Compound  Space group  System  Method  Remark  Result
Co3Ga2In2  Immm  -  ML-r2SCAN meta-GGA  -  energy gain of the FM state over the most stable alternative spin configuration -15 meV per magnetic atom
RbLiCe2Se4  Cmcm  -  ML-r2SCAN + SOC  -  hole-band spin splitting 0.0 meV
Ga2H2S3O  P21/m  -  ML-r2SCAN meta-GGA  -  cohesive energy per atom 3.7 eV/atom
Sr3Ca3Ga10Ni6Ag  Cmcm  -  ML-r2SCAN meta-GGA  -  localised surface plasmon Q factor (−ε1/ε2) for 633 nm light 0.3
MnP3O9  P2_12_12_1  -  ML-r2SCAN+rVV10 and r2SCAN  -  highest transverse thin-film piezoelectric coefficient e31,f 0.20 C m⁻²
Co2Ca4O9  Cc  -  ML-r2SCAN+U  -  band gap pressure coefficient -9 meV/GPa
Sc2Mn5AlSi2  I4/mmm  -  ML-r2SCAN meta-GGA  -  DOS at the Fermi level 0.59 per eV per atom
Cs4NiPtAs4  P-3  at 300 K  ML-r2SCAN meta-GGA  -  heat-capacity-weighted anharmonic linewidth-to-frequency ratio in percent 4.2
Li2PdSb  F-43m  -  ML-r2SCAN meta-GGA  -  inverse volume compressibility 74 GPa
Mn3Pd4Ag  Pmmm  -  ML-r2SCAN meta-GGA  -  interband ε2 at 1.5 eV 32
K2CeAg2S4  C2/m  -  ML-r2SCAN+rVV10  -  cohesive energy per atom 4.0 eV/atom
CoBiSb2  Immm  -  ML-r2SCAN+rVV10  -  intensity reflection coefficient at 633 nm 57 %
YScSe3  P2_1/c  -  ML-r2SCAN meta-GGA  -  density of states effective mass of holes 0.6 m_0
Ba3OsO6  P2_1/c  -  ML-r2SCAN meta-GGA  -  energy difference from the first conduction band to the next with the same spin 0.0 eV
Tb3FeSi3  C2/m  -  ML-r2SCAN meta-GGA  -  13 component of the elastic stiffness tensor in Voigt notation 40 GPa
CuGaAl4S8  P-42m  -  ML-r2SCAN meta-GGA  -  highest transverse thin-film piezoelectric coefficient e31,f 0.12 C m⁻²
Li7CaO6  R3  -  ML-r2SCAN meta-GGA  -  electron eff. mass (ab plane) 8 m_0
Co2Ir  Cm  -  ML-r2SCAN meta-GGA  -  visible light transmittance of a 10 nm film 13 %
Dy4Lu2Ge2Ru4O21  P2_13  -  ML-r2SCAN meta-GGA  4f levels left out  estimated minimum direct band gap 0.6 eV
BaCr3Cu12Se18  P4/m  -  ML-r2SCAN+rVV10  -  average interband contribution to Im(ε) in the 800–2500 nm range 10
Ce2O2NF  P4mm  -  ML-HSE06 hybrid DFT  -  estimated minimum direct band gap 2.8 eV
Mg5SrO6  C2/m  at 300 K  ML-r2SCAN+U  -  median phonon MFP for thermal transport 8 nm
NiBiTaS4  P-3m1  -  ML-r2SCAN+rVV10  -  cohesive energy per atom 4.8 eV/atom
GePS2Cl  Cc  at 300 K  ML-r2SCAN+rVV10  -  median phonon MFP for thermal transport 8 nm